Estimated by a model fitted to DFT

{"compound": "P63/mmc LaSeF(10-14) on Fm-3m SrF2(110)", "method": "surrogate r2SCAN+rVV10", "work of separation [J/m²]": 0.86}